Machine-learning estimates for real and hypothetical materials (not simulated directly).

Hg1 Ni5 P3 Ru5 (space group #166) by ML-DFT (r2SCAN) => plasma frequency 3.11 eV
C1 Ir2 La6 (space group #14), pair of Ir_C and C_Ir antisite defects, charge: 0 by ML-DFT (r2SCAN) => formation energy of a close antisite pair 0.20 eV
CaSnO3 (space group Pnma) by ML-DFT (r2SCAN) => average linear thermal expansion coefficient at 300 K 7.9 ×10⁻⁶ K⁻¹
Ca1 O27 Zn26 (space group #216) by ML-hybrid DFT (HSE06) => formation energy -1.57 eV per atom
Au1 B2 Ca2 Co5 (space group #127) by ML-DFT (r2SCAN) => plasma frequency 2.33 eV
S6 Sc1 Y3 (space group #146), Ni incorporated on the Sc sublattice (NiSc) by ML-r2SCAN+rVV10 with HSE06 band edges (remark: further charges may be stable) => donor level (+1/0) above E_v 0.64 eV
Ca1 Gd2 Po4 (space group #10), interstitial H atom (Hᵢ) by ML-r2SCAN+rVV10 with HSE06 band edges (remark: further charges may be stable) => acceptor level (0/−1) above E_v 0.50 eV
Fe1 La3 Mn1 S7 (space group #173) by ML-r2SCAN, quasi-harmonic to first order => α_V/3 at 300 K (r2SCAN) 11.9 ×10⁻⁶ K⁻¹
Ca1 F6 In1 Rb1 (space group #74) by ML-hybrid DFT (HSE06) => estimated E_gap 7.01 eV
amorphous Te72Si28 oxynitride with 50% N by ML-r2SCAN+rVV10 (remark: a learned potential made the glass) => energy of formation from the elements -0.90 eV per atom
Ag15Nb2V3O20 (space group P-42m) by ML-r2SCAN+rVV10 => compression modulus 71 GPa
Os(0001) on a ZrAl₃(001) substrate by ML-r2SCAN+rVV10 (remark: this method failed a lab check) => work of separation (WoS) 5.22 J m⁻²